Provenance: each value below was estimated by a machine-learned model emulating the named method, and none was calculated or measured. Some random noise has been added.

ML-HSE06 binding energy (positive if they attract) (between neutral defects) for the oxygen-nitrogen pair (O_i–N_Si) in zincblende Si0.5Ge0.5 (alloy with ordered site occupancy): 1.4 eV.
If ML-HSE06 is used for a Cl–Sb defect pair (Cl_Si–Sb_Si) in silicon, the resulting association energy for neutral defects (positive means attraction) is 1.33 eV.
If ML-HSE06 is used for a native O interstitial adjacent to the F interstitial in monoclinic ZrO2, the resulting complex binding energy (neutral pair from neutral constituents, isolated defects minus complex) is about 0.1 eV.
Density functional theory with ML-HSE06 puts the binding energy (positive if they attract) (between neutral defects) for Bi on In's site next to Se on P's site in zinc-blende InP (F-43m) at about 0.8 eV.
The ML-r2SCAN value of the work of adhesion (energy per area to part the interface into relaxed surfaces, leaving the impurity where the energy is lower) for a layer of Sb(0001) on a substrate of Mo-ended SrMoO3(001) (cubic perovskite type) with hydrogen at 1.57 monolayer coverage sandwiched between them (remark: not checked against measurements) is 0.1 J/m².
For the segregation energy (final minus initial energy as the dopant leaves the semiconductor interior for the best interface site) for a single boron atom replacing Ge at an interface site in the Ni3Si/Ge(111) stack (remark: an idealized interface), the ML-r2SCAN value is about -0.4 eV.
According to ML-HSE06, the trapping energy (energy released when the neutral cluster binds one more neutral interstitial) for diamond cubic Si (Fd-3m) containing a single platinum interstitial attached to the vacancy-centred Al3V cluster equals 3.56 eV.
